| Crystal | Functional | Remark | Static relative permittivity εr |
|---|---|---|---|
| melt-quenched amorphous Ge10Sb17Te25S48 (at.%) | ML-r2SCAN | a learned potential made the glass | 17.8 |
| melt-quenched amorphous Si0.64Y0.36O0.47N0.9 | ML-r2SCAN | a learned potential made the glass | 13.0 |
| melt-quenched amorphous B41H53Si6 (1.875 g/cm3) | ML-r2SCAN | a learned potential made the glass | 7.36 |
| melt-quenched amorphous ZrO2–WO3–TiO2 (53 mol% ZrO2, 36 mol% WO3, 11 mol% TiO2) | ML-r2SCAN | a learned potential made the glass | 17.0 |
| melt-quenched amorphous Ta2O5–ZnO–ZrO2–TiO2 (29 mol% Ta2O5, 37.4 mol% ZnO, 27.1 mol% ZrO2, 6.5 mol% TiO2) | ML-r2SCAN | a learned potential made the glass | 19.6 |
| amorphous Sc75Al25 oxynitride with 25% N | ML-r2SCAN | a learned potential made the glass | 19.0 |
| melt-quenched amorphous Sn3Ge9S88 (at.%) | ML-r2SCAN | a learned potential made the glass | 5.42 |
| amorphous Si69W24Ge7 oxide | ML-r2SCAN | a learned potential made the glass | 5.07 |
| amorphous Al39Fe33Ge28 oxide | ML-r2SCAN | a learned potential made the glass | 9.8 |
| melt-quenched amorphous B0.4Si0.37Al0.23O1.27N0.28 | ML-r2SCAN | a learned potential made the glass | 4.93 |
| amorphous Ca54In42Ti4 oxide | ML-r2SCAN | a learned potential made the glass | 14.8 |
| amorphous Hf53Nb21Al15La11 oxide | ML-r2SCAN | a learned potential made the glass | 19.2 |
| amorphous Si39Ta35Zr26 oxide | ML-r2SCAN | a learned potential made the glass | 11.1 |
| melt-quenched amorphous Nb2O5–Al2O3 (69 mol% Nb2O5, 31 mol% Al2O3) | ML-r2SCAN | a learned potential made the glass | 16.6 |
| melt-quenched amorphous Hf0.58La0.32Al0.1O1.3N0.33 | ML-r2SCAN | a learned potential made the glass | 21.8 |
| melt-quenched amorphous Si0.55Al0.45O0.91N0.58 | ML-r2SCAN | a learned potential made the glass | 7.6 |